# Properties predicted by machine learning for real and hypothetical materials (not calculations)

ML-r2SCAN+rVV10 predicts that PAsTe3 (Pnma) has a shear modulus of 12.5 GPa.